Estimates for ideal, clean interfaces

[estimated r2SCAN+rVV10] PtIn2(111) (Fm-3m) with a Cu3Al(100) (Pmmn) overlayer: W_sep = 1.95 J m-2
[estimated r2SCAN+rVV10] Cu(111) (Fm-3m) with a NbIr3(110) (Pm-3m) overlayer: W_sep = 4.01 J m-2
[estimated r2SCAN+rVV10] SrCaGe(100) (Pnma) with a ThRh3(111) (Pm-3m) overlayer (remark: this method failed a lab check: work of separation): W_sep = 1.76 J m-2
[estimated r2SCAN+rVV10] Si3N4(0001) (P6_3/m) with a Zr5Si3(0001) (P6_3/mcm) overlayer (remark: this method failed a lab check: work of separation): W_sep = 3.99 J m-2
[estimated r2SCAN+rVV10] MoO2(100) (P4_2/mnm) with a WC(10-11) (P-6m2) overlayer: W_sep = 3.04 J m-2
[estimated r2SCAN+rVV10] P63/mcm Sc5Ge3(10-10) on Pnnm OsP2(001) (remark: this method failed a lab check: work of separation): W_sep = 3.61 J m-2
[estimated r2SCAN+rVV10] Fm-3m Pt(110) on P63mc CdSe(10-10) (remark: this method failed a lab check: work of separation): W_sep = 1.8 J m-2
[estimated r2SCAN+rVV10] GaF3(10-14) (R-3c) with a Nb2Se(100) (C2/m) overlayer (remark: this method failed a lab check: work of separation): W_sep = 1.26 J m-2
[estimated r2SCAN+rVV10] KLaTe2(0001) (R-3m) with a CuAl(10-1) (C2/m) overlayer (remark: this method failed a lab check: work of separation): W_sep = 0.41 J m-2
[estimated r2SCAN+rVV10] FeNi3(111) (Pm-3m) with a PtGe2(010) (Pnnm) overlayer: W_sep = 2.99 J m-2
[estimated r2SCAN+rVV10] TiAlN2(110) (P4/mmm) [rock salt (100)] with an YbSi2(10-11) (P6/mmm) overlayer: W_sep = 1.12 J m-2
[estimated r2SCAN+rVV10] PbS(110) (Fm-3m) with a LiPd(10-10) (P-6m2) overlayer (remark: this method failed a lab check: work of separation): W_sep = 1.7 J m-2
[estimated r2SCAN+rVV10] ZnO(10-10) (P6_3mc) with a LiPd(10-11) (P-6m2) overlayer (remark: this method failed a lab check: work of separation): W_sep = 1.79 J m-2
[estimated r2SCAN+rVV10] BaMgF4(010) (Cmc2_1) with a Zr5Si3(10-10) (P6_3/mcm) overlayer (remark: this method failed a lab check: work of separation): W_sep = 0.98 J m-2
[estimated r2SCAN+rVV10] Fm-3m Pd(110) on R-3 Y6WO12(11-20) (remark: this method failed a lab check: work of separation): W_sep = 1.36 J m-2
[estimated r2SCAN+rVV10] Ag2F(01-11) (P-3m1) with a NbP(103) (I4_1md) overlayer: W_sep = 1.51 J m-2